MgHg₂Se₃ (Cc)
functional: ML-r²SCAN+rVV10
remark: without LO-TO splitting
ω_max(Γ): 291 cm^-1

Rb₃ErF₆ (Fm3̄m)
functional: ML-r2SCAN meta-GGA
remark: without LO-TO splitting
ω_max(Γ): 492 cm^-1

Cd3MnTe4 (I-42m)
functional: ML-r2SCAN meta-GGA
remark: without LO-TO splitting
ω_max(Γ): 178 cm^-1

WMn₂O₆ (C2/c)
functional: ML-r²SCAN+U
remark: without LO-TO splitting
ω_max(Γ): 882 cm^-1

SnTi₂O₆ (Pnma)
functional: ML-HSE06 hybrid DFT
remark: without LO-TO splitting
ω_max(Γ): 849 cm^-1

CoIr₃ (Pm3̄m)
functional: ML-r2SCAN meta-GGA
remark: without LO-TO splitting
ω_max(Γ): 204 cm^-1

SrAcFeTaO₆ (P1̄)
functional: ML-r²SCAN+U
remark: without LO-TO splitting
ω_max(Γ): 781 cm^-1

Sr2YSbO6 (R-3)
functional: ML-r2SCAN meta-GGA
remark: without LO-TO splitting
ω_max(Γ): 766 cm^-1

LaNbRh₂Bi₂ (Pmn2₁)
functional: ML-r2SCAN meta-GGA
remark: without LO-TO splitting
ω_max(Γ): 215 cm^-1

Al₂VI₈ (Pnnm)
functional: ML-r²SCAN+U+rVV10
remark: without LO-TO splitting
ω_max(Γ): 384 cm^-1

SrZnHf₂N₄ (Cmcm)
functional: ML-r2SCAN meta-GGA
remark: without LO-TO splitting
ω_max(Γ): 776 cm^-1

ZnAg₂As₄Se₇O₃ (P1̄)
functional: ML-r²SCAN+rVV10
remark: without LO-TO splitting
ω_max(Γ): 811 cm^-1